Surrogate-model predictions

With ML-predicted r²SCAN+rVV10, we obtain for the YCu5(10-10)/Na2Se(111) interface (remark: this method failed a lab check: work of separation) an interfacial work of separation of 0.7 J m⁻².

Calculations on the Au(111)–ZrSi(210) (FeB type) interface with ML-predicted r²SCAN+rVV10 (remark: this method has passed no lab check, and failed one on pairs that react) yield an interfacial work of separation of 2.52 J m⁻².

Calculations on the Nb4AlC3(0001)/PrH2(110) interface with ML-predicted r²SCAN+rVV10 yield an interfacial work of separation of 2.21 J m⁻².

Calculations on the SrPo(100)/CaF2(111) interface with ML-predicted r²SCAN+rVV10 yield an interfacial work of separation of 0.32 J m⁻².

Calculations on the rock-salt NbN(100)/GaS(0001) interface with ML-predicted r²SCAN+rVV10 (remark: this method failed a lab check: work of separation) yield an interfacial work of separation of 0.8 J m⁻².

Calculations on Pnma CuSbS2(001) on Fm-3m Ar(110) with ML-predicted r²SCAN+rVV10 yield an interfacial work of separation of 0.15 J m⁻².

With ML-predicted r²SCAN+rVV10, we obtain for the Cu3Au(111)/Ir(111) interface an interfacial work of separation of 4.27 J m⁻².

Calculations on the tetragonal GeO2(110)/MgPSe3(0001) interface with ML-predicted r²SCAN+rVV10 yield an interfacial work of separation of 0.3 J m⁻².

Calculations on the Pd3Sn(111)/Ta5Si3(101) interface with ML-predicted r²SCAN+rVV10 yield an interfacial work of separation of 3.5 J m⁻².

Calculations on the Rh2P(100)/Rh(100) interface with ML-predicted r²SCAN+rVV10 yield an interfacial work of separation of 5.49 J m⁻².

Calculations on the NiAs(10-10)/TaTe4(100) interface with ML-predicted r²SCAN+rVV10 yield an interfacial work of separation of 0.39 J m⁻².

With ML-predicted r²SCAN+rVV10, we obtain for the AcH2(111)/Bi2Ir2O7(111) interface an interfacial work of separation of 3.81 J m⁻².

With ML-predicted r²SCAN+rVV10, we obtain for the KLuS2(10-14)/hexagonal Si3N4(10-10) interface an interfacial work of separation of 1.37 J m⁻².

With ML-predicted r²SCAN+rVV10, we obtain for P-4m2 CdZnTe2(112) [zincblende (110)] on P6222 CrSi2(10-10) an interfacial work of separation of 1.5 J m⁻².

With ML-predicted r²SCAN+rVV10, we obtain for the TiN(100)/LiTl(110) interface an interfacial work of separation of 1.04 J m⁻².

With ML-predicted r²SCAN+rVV10, we obtain for the Os(0001)/Mo5Si3(100) interface an interfacial work of separation of 5.02 J m⁻².